1. Er2Pt/CdZnTe2 (001) Schottky contact: ML-r2SCAN areal energy density of the interface -0.64 J/m^2